These calculated values have been blurred a little, so none is exact.

Approximate r2SCAN+rVV10 interfacial work of separation for P63/mmc La(0001) on Pa-3 ZnSe2(100) (remark: this method failed a lab check: work of separation): about 4.2 J/m².
Using approximate r2SCAN+rVV10, we find that the interfacial work of separation for F-43m InP(100) on Fmmm Rb2P3(111) is 0.05 J/m².
We report the approximate r2SCAN+rVV10 interfacial work of separation for P63/mmc Mo2GaC(0001) on Pnma MoO3(100) (remark: this method failed a lab check: work of separation) as about 1.77 J/m².
Estimated interfacial work of separation for Fm-3m BaSe(100) on Fddd BaAu2P4(001) (approximate r2SCAN+rVV10): 0.6 J/m².
Applied to P6/mmm YB2(10-11) on P63/mmc C(0001), approximate r2SCAN+rVV10 gives the interfacial work of separation as 0.72 J/m².
The entry for Pm-3m ScPt(110) on P21/c La2Si2O7(011) (remark: this method failed a lab check: work of separation) records the approximate r2SCAN+rVV10 interfacial work of separation as about 1.54 J/m².
With the approximate r2SCAN+rVV10 functional, the interfacial work of separation for I41/amd Zr9S2(001) on Fm-3m MgS(100) (remark: this method failed a lab check: work of separation) works out to 1.5 J/m².
For a system consisting of P4/mmm MnIr(110) on I4/mmm HfH2(101), the approximate r2SCAN+rVV10 interfacial work of separation is 3.44 J/m².
Within approximate r2SCAN+rVV10, the interfacial work of separation for TaN(10−10) (tungsten carbide type) covered by Cd(0001) comes to 0.63 J/m².
For the interfacial work of separation for rock salt-type TiN(001) covered by Co(0001), the approximate r2SCAN+rVV10 value is 2.52 J/m².
Note on Au(001) on Sc2O3(110) (bixbyite structure) (remark: this method failed a lab check: a work of adhesion's change between two substrates): interfacial work of separation with approximate r2SCAN+rVV10 is 0.78 J/m².
